To the reader: each result here is what a machine-learned model estimates the named functional would give, not a calculation or measurement. Some random noise has been added.

The surrogate HSE06 result for the pairwise binding energy of the first-neighbour pair formed by the C interstitial and the Fe_Ti substitutional defect in SrTiO3 (remark: all defects neutral) is 2.5 eV.
In this work, the capture energy (drop in energy on adding one neutral interstitial to the neutral cluster) for a monovacancy with four P substituted in its first shell in silicon with O at an interstitial site attached at the surrogate HSE06 level is 0.20 eV.
Note that the surrogate r2SCAN bulk-to-interface segregation energy for N substituting for Ge at the plane of contact between Na and Ge(111) (remark: an idealized interface) is -2.0 eV.
We consider the Ti interstitial and substitutional Fe side by side in Si (Fd-3m), for which the surrogate HSE06 defect-pair binding energy (all species neutral, positive for attraction) is about 1.96 eV.
Surrogate r2SCAN | an extra S atom between lattice sites placed at the amorphous Hf0.7Al0.3O1.59N0.18-on-SiGe(001) interface (remark: an idealized interface; a learned potential made the glass) | segregation energy (negative when the best interface site is more stable than a site inside the semiconductor) | about -1.8 eV
Based on surrogate HSE06, the defect binding energy (pair and separate parts all uncharged, positive means bound) for a defect pair in germanium with one Fe atom in place of a host Ge atom next to an interstitial Mo atom is estimated at 2.7 eV.
Method: surrogate r2SCAN; property: interface segregation energy (referenced to the dopant inside the semiconductor, negative if the best interface site attracts it); structure: interstitial N at the junction of Nb3Rh (relaxed from COD 1538197) and Si(001) (remark: an idealized interface); value: about -1.9 eV.
Note that the surrogate r2SCAN+rVV10 relaxed separation work (lower of the values for leaving the impurity on the film or on the substrate) for a film of Cr(110) on Ta2C(01-11) (anti-CdI2 structure) with B at a dose of 3.4e14 cm^-2 at the interface (remark: this method has passed no lab check, and failed one on pairs that react) is 3.9 J/m².
For reference, the surrogate r2SCAN bulk-to-interface transfer energy (dopant energy at the best interface site minus that in the semiconductor) for a single Ru interstitial in the interfacial region of Al/Si(001) (remark: an idealized interface) is -2.9 eV.
Surrogate HSE06 predicts the defect binding energy (pair and separate parts all uncharged, positive means bound) for the B-on-Ge substitution adjacent to the Ca_Si substitutional defect in SiGe (F-43m) to be about 1.0 eV.
If you need the relaxed work of separation (cost per unit area of detaching the film, with the impurity on the more favourable face) for the K(110)/Hf-ended aluminium diboride-type HfB2(0001) junction incorporating 6.3 Cl atoms per square nanometre (remark: not checked against measurements), surrogate r2SCAN gives 0.56 J/m2.
